Crystal & Functional & Remark & Electron barrier from the first layer into the second [eV] \\
\hline
interface of β-Ga1.5Al0.5O3 with β-Ga0.75Al1.25O3 (substrate: β-Al0.25Ga1.75O3(001)) & an ML model of a dielectric-dependent hybrid with spin–orbit coupling & this method failed a lab check & 0.73 \\
interface of NaSbO3 with LaAlO3 (substrate: Sr0.5Pb0.5Ti0.75Ge0.25O3(001)) & an ML model of a dielectric-dependent hybrid with spin–orbit coupling & this method failed a lab check & 2.83 \\
interface of β-Ga1.5In0.5O3 with β-AlGa0.5In0.5O3 (substrate: β-Al0.75Ga1.25O3(001)) & an ML model of a dielectric-dependent hybrid with spin–orbit coupling & this method failed a lab check & 0.46 \\
LaYO3/BiGaO3 on LaInO3(001) & an ML model of a dielectric-dependent hybrid with spin–orbit coupling & this method failed a lab check & -3.14 \\
AgTaO3/La0.5Bi0.5InO3 on Sr0.5Pb0.5ZrO3(001) & an ML model of a dielectric-dependent hybrid with spin–orbit coupling & this method failed a lab check & 0.84 \\
interface of β-Al0.25In0.25Ga1.5O3 with β-Ga0.75Al1.25O3 (substrate: β-Al1.5Ga0.5O3(010)) & an ML model of a dielectric-dependent hybrid with spin–orbit coupling & this method failed a lab check & 1.48 \\
interface of β-AlGa0.75In0.25O3 with β-AlGaO3 (substrate: β-Al1.5Ga0.5O3(010)) & an ML model of a dielectric-dependent hybrid with spin–orbit coupling & this method failed a lab check & 0.59 \\
interface of SrTi0.25Sn0.75O3 with LaScO3 (substrate: KNbO3(001)) & an ML model of a dielectric-dependent hybrid with spin–orbit coupling & this method failed a lab check & 1.40 \\